1L-WSSe (S side down) supported on NiAl(110) by ML-r2SCAN+rVV10 -> work of separation without relaxation 0.65 J/m^2
1L-antimonene supported on NiSi2(111) by ML-r2SCAN+rVV10 -> work of separation without relaxation 0.79 J/m^2